Machine-learning estimates, not calculations

Q: What does surrogate HSE06 give for Ti occupying one Al site directly beside substitutional Cd on the Al site in wurtzite AlN?
A: The binding energy, neutral complex from neutral partners is 3.35 eV.

Q: What does ML-predicted HSE06 give for O on the Hf sublattice adjacent to In on the Hf sublattice in monoclinic HfO2?
A: The defect-pair binding energy for In_Hf(-1) + O_Hf(0) → In_Hf–O_Hf(-1) is 0.32 eV.